KLi2YP2 (P-3m1)
functional: ML-r²SCAN and r²SCAN+rVV10
static dielectric constant κ: 17.5

LiMnCrO4 (P4122)
functional: ML-r²SCAN+U and HSE06
static dielectric constant κ: 10.2